Values estimated by a neural network for possibly hypothetical materials

Task: estimate the ML-r²SCAN result for a neutral O-site vacancy (V_{O}) in Sr2RuAlO6 (Fm-3m, no. 225) (under oxygen-rich conditions).
Answer: formation energy 3.75 eV

Q: What does ML-r2SCAN+rVV10 give for Fm-3m SrTe(100) on I4/mmm Nd2O2Te(102) (remark: this method failed a lab check)?
A: The work of separation is 0.76 J/m².